A fitted model's guesses for known or invented materials

formula & space group & functional & electron-phonon resistivity at 300 K [uOhm cm] \\
\hline
rhombohedral N$_{6}$NbZr$_{8}$ & R-3 & ML-r²SCAN & 63 \\